NaMg2(MoO3)2(OH)·H2O (P-1) was studied in ML-r²SCAN+rVV10 (remark: without LO-TO splitting), where its highest phonon wavenumber at q = 0 (without LO–TO splitting) equals 3576 1/cm. Within ML-DFT (r2SCAN), the magnesium niobium vanadium oxide Mg2NbVO6 (R3) (remark: without LO-TO splitting) is found to have a highest phonon wavenumber at q = 0 (without LO–TO splitting) of 756 1/cm. the rubidium yttrium selenide RbYSe2 (R-3m) was studied in ML-r²SCAN+rVV10 (remark: without LO-TO splitting), where its highest phonon wavenumber at q = 0 (without LO–TO splitting) equals 202 1/cm. ZnCd2Se2Te (Cmc2_1) was studied in ML-r²SCAN+rVV10 (remark: without LO-TO splitting), where its highest phonon wavenumber at q = 0 (without LO–TO splitting) equals 215 1/cm.